Values estimated by a neural network for materials that may not exist (not calculations).

| Crystal | Symmetry | Method | ΔEf [eV per atom] |
|---|---|---|---|
| BeCa₃Cu₄MgNi₃Te₁₂ | Cmmm | ML-r2SCAN | -0.59 |
| Ag₂Ga₂Lu | Cmcm | ML-r2SCAN | -0.32 |
| GeS4 | P1 | ML-PBEsol | -0.15 |
| Ni₂Os₄Sc₃ | C2/m | ML-r2SCAN | -0.36 |
| As₉GaIn₂La₂Sr₆ | Pc | ML-r²SCAN+rVV10 | -1.25 |
| TiHfWRh | P4mm | ML-r2SCAN | -0.47 |
| AcKLi₂Sb₂ | P3̄m1 | ML-r²SCAN+rVV10 | -0.99 |
| EuMg₂ | P6₃/mmc | ML-r2SCAN | -0.11 |